Every entry in this file is a machine-learned estimate of what the listed functional would return, not a calculated or measured result. Some random noise has been added.

The ML-HSE06 prediction for the complex binding energy for neutral defects (energy released on pairing) of the hydrogen-palladium pair (H(As)–Pd(i)) in aluminium arsenide (AlAs) is 2.78 eV.
[ML-r²SCAN] The segregation energy for the Ru/SiGe(001) interface with an extra S atom between lattice sites (remark: an idealized interface) is -3.61 eV.
In ML-r²SCAN, the film-substrate work of separation (including relaxation, with the impurity remaining on the surface where it is more stable) associated with the CuAu(101)/MoB(112) (α-MoB structure) interface with 9.1 atoms of Mg per square nanometre (remark: not checked against measurements) is 2.1 J/m².
The ML-r²SCAN value of the work of separation after relaxation for Nb(110)/Ta2C(01-11) (anti-CdI2 structure) with a sheet density of 4.6e14 F atoms per cm² between film and substrate (remark: not checked against measurements) is 1.6 J/m².
For the work of adhesion (energy per area to part the interface into relaxed surfaces, leaving the impurity where the energy is lower) for W(110) deposited over 2.4e14 Ti atoms per square centimetre on NaF(001) (rock salt structure) (remark: this method failed a lab check: a work of adhesion's change between two substrates), the ML-r²SCAN+rVV10 value is 0.88 J/m².
